Estimated by a model fitted to DFT

formula	method	remark	work of separation per unit area [J m-2]
Ni2Si(001)/Fe2O3(10-11)	surrogate r²SCAN+rVV10	this method failed a lab check: work of separation	2.28
TiB2(0001)/NdB6(111)	surrogate r²SCAN+rVV10	-	4.26
NiGe(101)/NaYS2(0001)	surrogate r²SCAN+rVV10	this method failed a lab check: work of separation	0.55
WP2(010)/LaRh(010)	surrogate r²SCAN+rVV10	-	2.41